Machine-learning estimates, not calculations

1. Fd-3m SrPd2 (111) on Fddd TiSi2 (010): ML-predicted r2SCAN+rVV10 ideal work of separation 2.38 J m-2
2. Pbcm CaNb2O4 (100) on F-43m GaAs (100): ML-predicted r2SCAN+rVV10 ideal work of separation 1.29 J m-2
3. F-43m BeSe(110) on F-43m LuNiSb(110): ML-predicted r2SCAN+rVV10 ideal work of separation 0.81 J m-2
4. Fddd TiSi2 (001) on P-3m1 CaMg2As2 (10-11): ML-predicted r2SCAN+rVV10 (remark: this method failed a lab check: work of separation) ideal work of separation 1.16 J m-2
5. P-6m2 NbN (10-10) on Pm-3m SrMg (110): ML-predicted r2SCAN+rVV10 ideal work of separation 2.08 J m-2
6. Im-3m Mo (110) on Pnma SrRuO3 (010): ML-predicted r2SCAN+rVV10 ideal work of separation 4.26 J m-2
7. P-4m2 CdZnTe2 (001) [zincblende (100)] on Pm-3m CsBr (110): ML-predicted r2SCAN+rVV10 ideal work of separation 0.36 J m-2
8. P63mc CdBr2 (0001) [4H polytype] on Fm-3m HfO2 (111): ML-predicted r2SCAN+rVV10 ideal work of separation 0.24 J m-2
9. R-3 CaSnO3 (01-12) on I-42d CuInS2 (101): ML-predicted r2SCAN+rVV10 ideal work of separation 0.87 J m-2
10. P4/mmm Sr2Nb5O9 (001) on Pm-3m TmTl (110): ML-predicted r2SCAN+rVV10 ideal work of separation 1.99 J m-2
11. P63/mmc Er(0001) on Pbcn W2C(101): ML-predicted r2SCAN+rVV10 ideal work of separation 4.3 J m-2
12. Cmcm Hf3AlN (010) on Pnma ZrGe (110): ML-predicted r2SCAN+rVV10 ideal work of separation 3.07 J m-2